Estimates from a network trained on simulations for real and hypothetical materials.

* InV<sub>3</sub>O<sub>9</sub> (111) in C2/c, no. 15, from the bulk band edges: ML-DFT (r2SCAN) valence band maximum below the vacuum level 8.79 eV
* B4TeO8 in C2/c, (100) surface, from the bulk band edges: ML-DFT (r2SCAN) valence band maximum below the vacuum level 6.83 eV